Task: estimate the ML model of the study of adsorption in HSE06 (starting from r2SCAN's structures) result for the (001) surface of BaIrGa3 (I4mm).
Answer: ΔE<sub>ads</sub>(CO) at the HSE06 level -1.56 eV

Task: estimate the ML-r2SCAN result for a rhombohedral Tl<sub>2</sub>ZrWO<sub>6</sub>(0001) slab (No. 146).
Answer: surface energy per unit area 0.14 J m-2

Q: What does ML-r2SCAN give for monoclinic Ba<sub>2</sub>CuPO (No. 11)?
A: The electron band mass is 0.73 mₑ.

Task: estimate the ML-r2SCAN+rVV10 on a learned potential's paths result for Ba interstitial migration in monoclinic BaY<sub>5</sub>Bi<sub>6</sub> (No. 12) (path: the easiest).
Answer: activation barrier for hopping 0.61 eV